Estimates for ideal, clean interfaces

We ran estimated r2SCAN+rVV10 on P-3m1 Ta2C(01-11) on C2/m NbSb2(10-1) and found that its work of separation is 2.12 J/m².